formula  method  remark  result
In0.1875Al0.25Ga0.5625As/In0.375Al0.625As0.25P0.75 on GaAs(001)  ML-HSE06 + spin-orbit coupling  this method failed a lab check  conduction-band offset (In₀.₃₇₅Al₀.₆₂₅As₀.₂₅P₀.₇₅ minus In₀.₁₈₇₅Al₀.₂₅Ga₀.₅₆₂₅As) 0.05 eV
Al₀.₃₇₅Ga₀.₆₂₅P₀.₅Sb₀.₅/In₀.₅Al₀.₁₂₅Ga₀.₃₇₅As heterojunction (substrate: InP(001))  ML-HSE06 + spin-orbit coupling  this method failed a lab check  conduction-band offset (In₀.₅Al₀.₁₂₅Ga₀.₃₇₅As minus Al₀.₃₇₅Ga₀.₆₂₅P₀.₅Sb₀.₅) -0.66 eV
Zn₀.₈₇₅Cd₀.₁₂₅Te/AlAs heterojunction (substrate: InP(110))  ML-HSE06 + spin-orbit coupling  this method failed a lab check  conduction-band offset (AlAs minus Zn₀.₈₇₅Cd₀.₁₂₅Te) -0.39 eV
Al₀.₆₂₅Ga₀.₃₇₅As₀.₀₆₂₅Sb₀.₉₃₇₅/CdSe heterojunction (substrate: InP(001))  ML-HSE06 + spin-orbit coupling  this method failed a lab check  conduction-band offset (CdSe minus Al₀.₆₂₅Ga₀.₃₇₅As₀.₀₆₂₅Sb₀.₉₃₇₅) -1.09 eV
Si₀.₀₉₃₇₅Ge₀.₉₀₆₂₅/AlAs heterojunction (substrate: Si₀.₇₅Ge₀.₂₅(001))  ML-HSE06 + spin-orbit coupling  this method failed a lab check  conduction-band offset (AlAs minus Si₀.₀₉₃₇₅Ge₀.₉₀₆₂₅) -0.22 eV
In0.75Ga0.25As0.875P0.125/ZnSe0.8125Te0.1875 on GaAs(001)  ML-HSE06 + spin-orbit coupling  this method failed a lab check  conduction-band offset (ZnSe₀.₈₁₂₅Te₀.₁₈₇₅ minus In₀.₇₅Ga₀.₂₅As₀.₈₇₅P₀.₁₂₅) 0.69 eV
InP/AlAs₀.₇₅Sb₀.₂₅ heterojunction (substrate: InP(001))  ML-HSE06 + spin-orbit coupling  this method failed a lab check  conduction-band offset (AlAs₀.₇₅Sb₀.₂₅ minus InP) 0.43 eV
In₀.₆₂₅Ga₀.₃₇₅As/AlAs₀.₁₂₅Sb₀.₈₇₅ heterojunction (substrate: InAs(001))  ML-HSE06 + spin-orbit coupling  this method failed a lab check  conduction-band offset (AlAs₀.₁₂₅Sb₀.₈₇₅ minus In₀.₆₂₅Ga₀.₃₇₅As) 1.30 eV
In₀.₉₃₇₅Al₀.₀₆₂₅P/Hg₀.₀₆₂₅Cd₀.₉₃₇₅S heterojunction (substrate: InP(001))  ML-HSE06 + spin-orbit coupling  this method failed a lab check  conduction-band offset (Hg₀.₀₆₂₅Cd₀.₉₃₇₅S minus In₀.₉₃₇₅Al₀.₀₆₂₅P) -0.35 eV
InAs/ZnS₀.₁₈₇₅Te₀.₈₁₂₅ heterojunction (substrate: InP(110))  ML-HSE06 + spin-orbit coupling  this method failed a lab check  conduction-band offset (ZnS₀.₁₈₇₅Te₀.₈₁₂₅ minus InAs) 1.19 eV
Al0.625Ga0.375As0.9375P0.0625/GaAs0.4375P0.5625 on GaAs(001)  ML-HSE06 + spin-orbit coupling  this method failed a lab check  conduction-band offset (GaAs₀.₄₃₇₅P₀.₅₆₂₅ minus Al₀.₆₂₅Ga₀.₃₇₅As₀.₉₃₇₅P₀.₀₆₂₅) -0.01 eV
In₀.₁₈₇₅Al₀.₈₁₂₅As/Al₀.₄₃₇₅Ga₀.₅₆₂₅As heterojunction (substrate: GaAs(001))  ML-HSE06 + spin-orbit coupling  this method failed a lab check  conduction-band offset (Al₀.₄₃₇₅Ga₀.₅₆₂₅As minus In₀.₁₈₇₅Al₀.₈₁₂₅As) 0.22 eV
Al₀.₈₇₅Ga₀.₁₂₅P₀.₁₈₇₅Sb₀.₈₁₂₅/In₀.₃₇₅Al₀.₆₂₅As₀.₅Sb₀.₅ heterojunction (substrate: AlP₀.₇₅Sb₀.₂₅(001))  ML-HSE06 + spin-orbit coupling  this method failed a lab check  conduction-band offset (In₀.₃₇₅Al₀.₆₂₅As₀.₅Sb₀.₅ minus Al₀.₈₇₅Ga₀.₁₂₅P₀.₁₈₇₅Sb₀.₈₁₂₅) 0.12 eV
In₀.₁₂₅Al₀.₁₈₇₅Ga₀.₆₈₇₅N/AlN heterojunction (substrate: GaN(10−10))  ML-HSE06 + spin-orbit coupling  this method failed a lab check  conduction-band offset (AlN minus In₀.₁₂₅Al₀.₁₈₇₅Ga₀.₆₈₇₅N) 1.33 eV
InP/In0.1875Al0.8125As0.5Sb0.5 on Al0.9375Ga0.0625Sb(001)  ML-HSE06 + spin-orbit coupling  this method failed a lab check  conduction-band offset (In₀.₁₈₇₅Al₀.₈₁₂₅As₀.₅Sb₀.₅ minus InP) 0.74 eV
In0.5Ga0.5Sb/Al0.9375Ga0.0625Sb on GaSb(001)  ML-HSE06 + spin-orbit coupling  this method failed a lab check  conduction-band offset (Al₀.₉₃₇₅Ga₀.₀₆₂₅Sb minus In₀.₅Ga₀.₅Sb) 0.55 eV
In0.8125Al0.1875Sb/In0.625Al0.375Sb on In0.875Al0.125Sb(001)  ML-HSE06 + spin-orbit coupling  this method failed a lab check  conduction-band offset (In₀.₆₂₅Al₀.₃₇₅Sb minus In₀.₈₁₂₅Al₀.₁₈₇₅Sb) 0.18 eV
GaAs₀.₅₆₂₅Sb₀.₄₃₇₅/GaAs₀.₆₂₅Sb₀.₃₇₅ heterojunction (substrate: AlP(110))  ML-HSE06 + spin-orbit coupling  this method failed a lab check  conduction-band offset (GaAs₀.₆₂₅Sb₀.₃₇₅ minus GaAs₀.₅₆₂₅Sb₀.₄₃₇₅) 0.03 eV
GaAs/ZnS₀.₅₆₂₅Se₀.₄₃₇₅ heterojunction (substrate: In₀.₃₇₅Al₀.₆₂₅As(001))  ML-HSE06 + spin-orbit coupling  this method failed a lab check  conduction-band offset (ZnS₀.₅₆₂₅Se₀.₄₃₇₅ minus GaAs) 0.31 eV
AlAs₀.₆₂₅Sb₀.₃₇₅/Al₀.₈₁₂₅Ga₀.₁₈₇₅Sb heterojunction (substrate: GaSb(110))  ML-HSE06 + spin-orbit coupling  this method failed a lab check  conduction-band offset (Al₀.₈₁₂₅Ga₀.₁₈₇₅Sb minus AlAs₀.₆₂₅Sb₀.₃₇₅) 0.41 eV
GaAs₀.₅Sb₀.₅/In₀.₁₂₅Al₀.₁₈₇₅Ga₀.₆₈₇₅Sb heterojunction (substrate: InP(001))  ML-HSE06 + spin-orbit coupling  this method failed a lab check  conduction-band offset (In₀.₁₂₅Al₀.₁₈₇₅Ga₀.₆₈₇₅Sb minus GaAs₀.₅Sb₀.₅) 0.37 eV
In0.5Ga0.5As/CdS0.8125Se0.1875 on InAs(001)  ML-HSE06 + spin-orbit coupling  this method failed a lab check  conduction-band offset (CdS₀.₈₁₂₅Se₀.₁₈₇₅ minus In₀.₅Ga₀.₅As) 0.27 eV
InP/In₀.₇₅Al₀.₂₅As₀.₈₇₅Sb₀.₁₂₅ heterojunction (substrate: GaSb(001))  ML-HSE06 + spin-orbit coupling  this method failed a lab check  conduction-band offset (In₀.₇₅Al₀.₂₅As₀.₈₇₅Sb₀.₁₂₅ minus InP) -0.14 eV
Si₀.₇₁₈₇₅Ge₀.₂₈₁₂₅/Al₀.₅₆₂₅Ga₀.₄₃₇₅As₀.₉₃₇₅Sb₀.₀₆₂₅ heterojunction (substrate: Ge(110))  ML-HSE06 + spin-orbit coupling  this method failed a lab check  conduction-band offset (Al₀.₅₆₂₅Ga₀.₄₃₇₅As₀.₉₃₇₅Sb₀.₀₆₂₅ minus Si₀.₇₁₈₇₅Ge₀.₂₈₁₂₅) 0.49 eV
Al0.125Ga0.875Sb/MgS on InP(110)  ML-HSE06 + spin-orbit coupling  this method failed a lab check  conduction-band offset (MgS minus Al₀.₁₂₅Ga₀.₈₇₅Sb) 0.19 eV
GaAs₀.₉₃₇₅Sb₀.₀₆₂₅/In₀.₁₈₇₅Al₀.₈₁₂₅As₀.₃₇₅Sb₀.₆₂₅ heterojunction (substrate: InP(001))  ML-HSE06 + spin-orbit coupling  this method failed a lab check  conduction-band offset (In₀.₁₈₇₅Al₀.₈₁₂₅As₀.₃₇₅Sb₀.₆₂₅ minus GaAs₀.₉₃₇₅Sb₀.₀₆₂₅) 0.74 eV
In0.875Ga0.125P/In0.0625Al0.9375As on InP(001)  ML-HSE06 + spin-orbit coupling  this method failed a lab check  conduction-band offset (In₀.₀₆₂₅Al₀.₉₃₇₅As minus In₀.₈₇₅Ga₀.₁₂₅P) 0.36 eV
Al₀.₅₆₂₅Ga₀.₄₃₇₅As/AlP heterojunction (substrate: AlAs(001))  ML-HSE06 + spin-orbit coupling  this method failed a lab check  conduction-band offset (AlP minus Al₀.₅₆₂₅Ga₀.₄₃₇₅As) -0.66 eV
Zn₀.₄₃₇₅Mg₀.₅₆₂₅S₀.₂₅Se₀.₇₅/Ge heterojunction (substrate: GaAs(110))  ML-HSE06 + spin-orbit coupling  this method failed a lab check  conduction-band offset (Ge minus Zn₀.₄₃₇₅Mg₀.₅₆₂₅S₀.₂₅Se₀.₇₅) -0.23 eV
Hg₀.₆₈₇₅Mg₀.₃₁₂₅Se₀.₁₈₇₅Te₀.₈₁₂₅/Hg₀.₆₈₇₅Cd₀.₃₁₂₅Se₀.₁₈₇₅Te₀.₈₁₂₅ heterojunction (substrate: CdS₀.₁₈₇₅Te₀.₈₁₂₅(110))  ML-HSE06 + spin-orbit coupling  this method failed a lab check  conduction-band offset (Hg₀.₆₈₇₅Cd₀.₃₁₂₅Se₀.₁₈₇₅Te₀.₈₁₂₅ minus Hg₀.₆₈₇₅Mg₀.₃₁₂₅Se₀.₁₈₇₅Te₀.₈₁₂₅) -0.27 eV
Zn₀.₁₈₇₅Cd₀.₁₂₅Mg₀.₆₈₇₅S/Zn₀.₅₆₂₅Cd₀.₄₃₇₅S₀.₅₆₂₅Te₀.₄₃₇₅ heterojunction (substrate: InP(110))  ML-HSE06 + spin-orbit coupling  this method failed a lab check  conduction-band offset (Zn₀.₅₆₂₅Cd₀.₄₃₇₅S₀.₅₆₂₅Te₀.₄₃₇₅ minus Zn₀.₁₈₇₅Cd₀.₁₂₅Mg₀.₆₈₇₅S) -0.30 eV
InP/In0.3125Ga0.6875As on InP(110)  ML-HSE06 + spin-orbit coupling  this method failed a lab check  conduction-band offset (In₀.₃₁₂₅Ga₀.₆₈₇₅As minus InP) -0.35 eV